1. BaGaNO (Pca2_1), point defect H_O: ML-r²SCAN with HSE06 band edges (remark: further charges may be stable) transition level above valence band (0/-1) 2.34 eV
2. BaGeTeO6 (P312), interstitial O: ML-r²SCAN with HSE06 band edges (remark: further charges may be stable) transition level above valence band (0/-1) 3.62 eV
3. SrSn3S4 (Pm), Er on Sn's site: ML-r²SCAN+rVV10 with HSE06 band edges (remark: further charges may be stable; 4f levels left out) transition level above valence band (0/-1) 1.16 eV
4. Ag3As2K3 (R-3m), point defect As_i: ML-r²SCAN+rVV10 with HSE06 band edges (remark: further charges may be stable) transition level above valence band (0/-1) 1.06 eV
5. CsTe4 (P2_1/c), point defect V_Te: ML-r²SCAN with HSE06 band edges (remark: further charges may be stable) transition level above valence band (0/-1) 0.60 eV
6. Ag3Ge3Si6Sn2 (I-43m), point defect O_Si: ML-r²SCAN with HSE06 band edges (remark: further charges may be stable) transition level above valence band (0/-1) 0.28 eV
7. Au2O7Se2 (Pba2), point defect Co_Au: ML-HSE06 (remark: further charges may be stable) transition level above valence band (0/-1) 1.80 eV
8. Li4PaS4 (C2/m), point defect Nb_S: ML-r²SCAN+rVV10 with HSE06 band edges (remark: further charges may be stable) transition level above valence band (0/-1) 1.72 eV
9. Ag2B2S3Se (C2), point defect V_Ag: ML-DD-RSH-CAM (remark: further charges may be stable) transition level above valence band (0/-1) 0.12 eV
10. La2O9SiTi2 (C2/m), point defect Sr_La: ML-DD-RSH-CAM (remark: further charges may be stable) transition level above valence band (0/-1) 1.69 eV
11. Al2BiS4 (P4/nnc), point defect As_S: ML-r²SCAN with HSE06 band edges (remark: further charges may be stable) transition level above valence band (0/-1) 1.11 eV
12. RbKZn2P2 (P-3m1), interstitial P: ML-r²SCAN+rVV10 with HSE06 band edges (remark: further charges may be stable) transition level above valence band (0/-1) 0.74 eV
13. Sr2NF (Fd-3m), Li on Sr's site: ML-r²SCAN with HSE06 band edges (remark: further charges may be stable) transition level above valence band (0/-1) 0.79 eV
14. Li3Se4V (I-42m), vanadium antisite on the selenium site: ML-DD-RSH-CAM (remark: further charges may be stable) transition level above valence band (0/-1) 2.40 eV
15. N4Si3 (Fd-3m), point defect Ga_Si: ML-r²SCAN with HSE06 band edges (remark: further charges may be stable) transition level above valence band (0/-1) 0.61 eV
16. BaBi2Mg2 (P-3m1), point defect Pd_Mg: ML-HSE06 (remark: further charges may be stable) transition level above valence band (0/-1) 0.29 eV
17. Ba2Se4Si (P2_1/m), point defect Pd_Se: ML-HSE06 (remark: further charges may be stable) transition level above valence band (0/-1) 1.82 eV
18. AlCu2InS4 (I-4), point defect Mg_In: ML-r²SCAN with HSE06 band edges (remark: further charges may be stable) transition level above valence band (0/-1) 0.16 eV
19. Rh2O3(II)-type In2O3, point defect Ag_In: ML-r²SCAN with HSE06 band edges (remark: further charges may be stable) transition level above valence band (0/-1) 2.00 eV
20. ZnCu2Ge3Te2S6 (C2), S vacancy: ML-r²SCAN with HSE06 band edges (remark: further charges may be stable) transition level above valence band (0/-1) 1.12 eV
21. AlO6ScY2 (P2_1/c), point defect Mg_Sc: ML-r²SCAN with HSE06 band edges (remark: further charges may be stable) transition level above valence band (0/-1) 0.89 eV
22. As2MgPSn (Imm2), point defect Sn_As: ML-r²SCAN with HSE06 band edges (remark: further charges may be stable) transition level above valence band (0/-1) 0.46 eV
23. GaSe (R3m), point defect F_Se: ML-HSE06 (remark: further charges may be stable) transition level above valence band (0/-1) 0.86 eV
24. GeS2 (Pbcm), point defect B_Ge: ML-r²SCAN+rVV10 with HSE06 band edges (remark: further charges may be stable) transition level above valence band (0/-1) 1.06 eV